Rough figures, taken from calculations and perturbed at random

baddeleyite-type hafnium oxide, S_O–Sr_Hf complex
functional: approximate HSE06
remark: S_O–Sr_Hf(+4) may not be converged
trap level Et − Ev (+4/+2): 1.5 eV

tetragonal SrTiO3 (I4/mcm), Nb on Ti's site next to interstitial H
functional: approximate HSE06
remark: sensitive to the host's soft mode; the perfect host can distort, which the reference lacks
Eb (Nb_Ti^{+1} + H_i^{+1} -> (Nb_Ti–H_i)^{+2}, energy cost of separating the pair): -0.4 eV

Ge (germanium), P_Ge–O_i complex
functional: approximate HSE06
Eb (neutral defects, energy cost of separating the pair): 0.73 eV

cubic scandium oxide, Zr_Sc–Zr_Sc complex
functional: approximate HSE06
trap depth Ec − Et (-1/-2): -0.09 eV

GaN (gallium nitride), Mn_Ga–Be_i complex
functional: approximate HSE06
Eb (Mn_Ga^{-1} + Be_i^{+2} -> (Mn_Ga–Be_i)^{+1}, energy cost of separating the pair): 0.96 eV

CaF2 (Fm-3m), S migration by the interstitial mechanism, fluorite-type, charge -2
functional: approximate r2SCAN
remark: r2SCAN's barrier changed by -0.87 eV from the smaller supercell to the larger, so it may not be converged in the cell's size; In r2SCAN a form with the displaced host atom further from the guest, or the host further rearranged, lies up to 0.8 eV below the lowest compact form; The lowest form's or the saddle's largest moves, in the smaller cell and then in HSE06, add up to over 0.8 Å, so HSE06's value is less sure
migration energy for two-dimensional diffusion in the (1 1 1) plane: 0.12 eV

4H-silicon carbide, O_i center
functional: approximate HSE06
donor ionization energy (+1/0): 2.73 eV

low quartz (silica), Al_Si–Mg_Si complex
functional: approximate HSE06
remark: the host may rearrange around Al_Si–Mg_Si(+1); the host may rearrange around Mg_Si(+1); a lower state of Mg_Si(+1) may be missing
Eb (Al_Si^{0} + Mg_Si^{+1} -> (Al_Si–Mg_Si)^{+1}, energy cost of separating the pair): 2.28 eV